Estimates, from a fitted model

Table. ML-estimated volume per atom [Å³].
Ca₂GeS₄ (P2₁/m, no. 11): 24
Nd4SrS6O: 22
Sn₂ErPt₅: 17.9
Ca2Cu5: 17.8
K₇SSb₂O₂F₁₅: 17.0
CuH10C6Br: 10.2
Sr0.19Zr0.475Ti0.81Pb0.525O3: 12.7
MnCo₂: 12.1
K₈SiTe₅C: 36
TiTeO (P4/nmm): 19.1
C₂H₃F: 9.2
MnB2.95Au0.05H7F4BrO4: 12.0
HfP₂Se₆: 27
CaCdV₂S₇: 22
Mg₂SiSe₄: 23
Sr₃BiRu₂O₉: 13.7
Sr₃B₃Pb₂ClO₉: 15.2
Ca₀.₆₈Sr₀.₃₂F₂: 14.4
ErGe₆Ni₆: 13.8
Fe10DyMo2: 13.3
TlF₄NCl₄: 21
Rb₂Bi₂TeW₄O₁₈: 14.7
RbTeS₂O₈: 14.9
AsO₁₁Rb₃V₂: 17.4
C₉H₅Cl₂IReO₂: 15.2
SrGe2Ho2O8: 14.2
TaH8N2F7: 9.0
N9PdC3MoClO: 16.0
K₃HoGe₂O₇: 16.4
PrCu2Pb: 20
La₄Mo₂O: 26
Cs₂FeHC₆N₆: 18.3